Task: estimate the ML-r2SCAN meta-GGA result for orthorhombic NaCuSe2 (space group Cccm).
Answer: reflectivity at 650 nm 37.2 %